Estimates, from a fitted model

For each compound: ML-estimated shear modulus [GPa]; ML-estimated bulk modulus [GPa]
ScH$_{0.85}$Ag$_{0.15}$O$_{2}$ = 44 112
Tb3NdNi7Ge8 = 52 113
Co$_{0.85}$N$_{0.15}$ = 77 202
CoAl$_{2}$S$_{4}$ = 36 67
ZrMoMg = 42 100
Ba$_{0.92}$Ni$_{4}$Sn$_{3.1}$Sb$_{8.9}$ = 43 79
SmNi₀.₄₆₈Pd₀.₃₁₂Bi₂.₀₈ = 28 77
Nb$_{0.9}$Pd$_{0.1}$ = 52 191
Fe3As = 49 121
Rb$_{0.96}$Cs$_{0.04}$Cl = 7.5 16.5
CuHgGaSe$_{3}$ = 23 60
Cmc21 Ge2SN2 = 53 72
AsPt$_{2}$ = 34 198
LiAlBr₄ = 6.0 10.9
Ca$_{0.032}$Mg$_{0.04}$Na$_{0.96}$Al$_{0.968}$Si$_{2}$O$_{6}$ = 80 136
CuI$_{2}$ (I4/mcm, No. 140) = 9 18.5
Nb$_{4.73}$Fe$_{8.27}$ = 90 223
CSe (Fm$\bar{3}$m, No. 225) = 6.1 9.2
Hf$_{4}$AlTe$_{3}$ (P6$_{3}$/mmc, No. 194) = 44 90
Al$_{0.8835}$Sc$_{0.0465}$B$_{2}$ = 120 173
B0.9Ga0.1As0.15Sb0.85 = 78 107
Ti$_{3}$Si$_{0.2}$Ge$_{0.8}$C$_{2}$ = 130 182
NaZn$_{2}$NiF$_{7}$ = 35 81
Rb$_{2}$CaF$_{4}$ = 18 37.7